Crystal & Symmetry & Case & Method & Remark & Ionization potential [eV] \\
\hline
Mn$_{3}$Cs$_{2}$Cl$_{8}$(010) surface & C2/m & from the bulk band edges & ML-r²SCAN+rVV10 & - & 5.93 \\
Ca3CuTa2O9 & P-3m1 & (0001) surface, from the bulk band edges & ML-HSE06 hybrid DFT & - & 5.70 \\
CaGeN$_{2}$(010) surface & Pna2$_{1}$ & from the bulk band edges & ML-HSE06 hybrid DFT & - & 4.92 \\
LuAgS$_{2}$(001) surface & C2 & from the bulk band edges & ML-HSE06 hybrid DFT & - & 5.48 \\
CoPt$_{2}$Hf$_{2}$Sb(100) surface & I$\bar{4}$2d & from the bulk band edges & ML-r2SCAN meta-GGA & - & 4.51 \\
Sn2Pt3S8 & Pbam & (110) surface, from the bulk band edges & ML-HSE06 hybrid DFT & - & 5.87 \\
C$_{12}$H$_{17}$NO$_{4}$(010) surface & P$\bar{1}$ & from the bulk band edges & ML-HSE06 hybrid DFT & - & 5.86 \\
ZrO(CO3) & Pbcm & (121) surface, from the bulk band edges & ML-HSE06 hybrid DFT & - & 8.61 \\
uranyl sulfate(001) surface & C2/m & from the bulk band edges & ML-r2SCAN meta-GGA & - & 8.80 \\
MnBaO$_{2}$(110) surface & I$\bar{4}$2d & from the bulk band edges & ML-r2SCAN meta-GGA & - & 2.88 \\
Sc(NF3)Br3 & P-1 & (-111) surface, from the bulk band edges & ML-r²SCAN+rVV10 & - & 7.34 \\
GaTb$_{3}$O$_{6}$(110) surface & Cmc2$_{1}$ & from the bulk band edges & ML-HSE06 hybrid DFT & 4f levels left out & 6.22 \\
ordered In$_{0.5}$GaAl$_{0.5}$Se$_{3}$(110) surface & C2/c & from the bulk band edges & ML-r2SCAN meta-GGA & - & 6.04 \\
scheelite CrErO$_{4}$(001) surface & - & from the bulk band edges & ML-HSE06 hybrid DFT & 4f levels left out & 7.16 \\
InY$_{3}$O$_{6}$(11$\bar{1}$) surface & P$\bar{1}$ & from the bulk band edges & ML-r2SCAN meta-GGA & - & 6.26 \\
lithium tantalate(001) surface & Pnna & from the bulk band edges & ML-HSE06 hybrid DFT & - & 8.85 \\